Q: What does ML-r2SCAN+rVV10 give for Ca2Cd4Sn3Hg2Te14 [P1] (at 300 K)?
A: The κ$_{lat}$ (grain size 100 nm) is 0.33 W/m·K.

Task: estimate the ML-r²SCAN result for CaSiBi2S6 [R-3] (at 300 K).
Answer: κ$_{lat}$ (grain size 100 nm) 0.9 W/m·K

Task: estimate the ML-r²SCAN result for Sc$_2$HfS$_5$ [Pnma] (at 300 K).
Answer: κ$_{lat}$ (grain size 100 nm) 2.0 W/m·K

Task: estimate the ML-r²SCAN result for Ca$_2$WO$_5$ [C2] (at 300 K).
Answer: κ$_{lat}$ (grain size 100 nm) 3.6 W/m·K

Q: What does ML-r2SCAN+rVV10 give for BiScTe$_3$ [R3m] (at 300 K)?
A: The κ$_{lat}$ (grain size 100 nm) is 1.5 W/m·K.

Q: What does ML-r2SCAN+rVV10 give for In$_2$SiS [I$\bar{4}$2d] (at 300 K)?
A: The κ$_{lat}$ (grain size 100 nm) is 4 W/m·K.

Task: estimate the ML-r²SCAN result for Ta$_2$Nb$_3$Cu$_5$O$_{15}$ [P4/m] (at 300 K).
Answer: κ$_{lat}$ (grain size 100 nm) 1.6 W/m·K

Task: estimate the ML-r²SCAN result for KTb$_2$CuSe$_4$ [Cmcm] (at 300 K).
Answer: κ$_{lat}$ (grain size 100 nm) 1.5 W/m·K

Task: estimate the ML-r²SCAN result for Sr$_2$MgS$_3$ [P$\bar{3}$m1] (at 300 K).
Answer: κ$_{lat}$ (grain size 100 nm) 2.5 W/m·K

Task: estimate the ML-r2SCAN+U result for Cu$_2$FeZrO$_5$ [C2/m] (at 300 K).
Answer: κ$_{lat}$ (grain size 100 nm) 3.2 W/m·K

Task: estimate the ML-r2SCAN+rVV10 result for HgZnAs$_4$ [P1] (at 300 K).
Answer: κ$_{lat}$ (grain size 100 nm) 1.0 W/m·K

Q: What does ML-r²SCAN give for NaCa$_3$SbO$_6$ [R$\bar{3}$c] (at 300 K)?
A: The κ$_{lat}$ (grain size 100 nm) is 3.0 W/m·K.

Task: estimate the ML-r²SCAN result for AgNb(AsO$_4$)$_2$ [P$\bar{3}$m1] (at 300 K).
Answer: κ$_{lat}$ (grain size 100 nm) 1.4 W/m·K

Q: What does ML-r2SCAN+rVV10 give for Ca$_3$Y$_2$Te$_6$ [R$\bar{3}$m] (at 300 K)?
A: The κ$_{lat}$ (grain size 100 nm) is 2.3 W/m·K.

Q: What does ML-r²SCAN give for Ba$_2$Y$_3$Ge$_2$O$_8$F$_5$ [P2$_1$] (at 300 K)?
A: The κ$_{lat}$ (grain size 100 nm) is 1.2 W/m·K.

Task: estimate the ML-r²SCAN result for ZnGe(NbO$_4$)$_2$ [C2/m] (at 300 K).
Answer: κ$_{lat}$ (grain size 100 nm) 3.7 W/m·K

Task: estimate the ML-r2SCAN+U result for AlSbO$_5$ [C2/c] (at 300 K).
Answer: κ$_{lat}$ (grain size 100 nm) 8 W/m·K

Q: What does ML-r²SCAN give for Li3InF6 [P21/c] (at 300 K)?
A: The κ$_{lat}$ (grain size 100 nm) is 1.6 W/m·K.

Task: estimate the ML-r2SCAN+rVV10 result for SrMg$_2$As$_2$ [P$\bar{3}$m1] (at 300 K).
Answer: κ$_{lat}$ (grain size 100 nm) 5 W/m·K

Task: estimate the ML-r2SCAN+U result for Ca$_4$Al$_2$Fe$_2$Se$_5$O$_5$ [P6$_3$mc] (at 300 K).
Answer: κ$_{lat}$ (grain size 100 nm) 1.6 W/m·K

Task: estimate the ML-r2SCAN+U result for Fe(SeO$_3$)F [P2$_1$/c] (at 300 K).
Answer: κ$_{lat}$ (grain size 100 nm) 3.2 W/m·K

Task: estimate the ML-r²SCAN result for Ba$_2$SmSbO$_6$ [P$\bar{1}$] (at 300 K).
Answer: κ$_{lat}$ (grain size 100 nm) 1.4 W/m·K

Q: What does ML-r2SCAN+U+rVV10 give for InVCl3 [P63/mmc] (at 300 K)?
A: The κ$_{lat}$ (grain size 100 nm) is 1.1 W/m·K.

Q: What does ML-r2SCAN+rVV10 give for Sm$_3$Au$_3$Sb$_4$ [I$\bar{4}$3d] (at 300 K)?
A: The κ$_{lat}$ (grain size 100 nm) is 1.0 W/m·K.

Q: What does ML-r²SCAN give for barium zinc fluoride [Cmc2$_1$] (at 300 K)?
A: The κ$_{lat}$ (grain size 100 nm) is 1.1 W/m·K.

Q: What does ML-r2SCAN+U give for SrNi$_2$O$_3$(O$_2$) [Pmmn] (at 300 K)?
A: The κ$_{lat}$ (grain size 100 nm) is 5 W/m·K.

Q: What does ML-r²SCAN give for Dy$_2$InSbO$_7$ [Imma] (at 300 K)?
A: The κ$_{lat}$ (grain size 100 nm) is 1.9 W/m·K.

Task: estimate the ML-r2SCAN+rVV10 result for Ca$_4$ZrC$_2$O$_{12}$ [R$\bar{3}$] (at 300 K).
Answer: κ$_{lat}$ (grain size 100 nm) 1.6 W/m·K

Task: estimate the ML-r2SCAN+rVV10 result for Zn$_2$OSe [P2$_1$] (at 300 K).
Answer: κ$_{lat}$ (grain size 100 nm) 3.7 W/m·K

Q: What does ML-r²SCAN give for wurtz-stannite Cu$_2$MgSiS$_4$ (at 300 K)?
A: The κ$_{lat}$ (grain size 100 nm) is 2.4 W/m·K.

Q: What does ML-r2SCAN+rVV10 give for MgHg$_2$Zn$_2$Te$_5$ [I$\bar{4}$m2] (at 300 K)?
A: The κ$_{lat}$ (grain size 100 nm) is 0.8 W/m·K.

Q: What does ML-r2SCAN+rVV10 give for magnesium silicon phosphide [P2$_1$/c] (at 300 K)?
A: The κ$_{lat}$ (grain size 100 nm) is 7 W/m·K.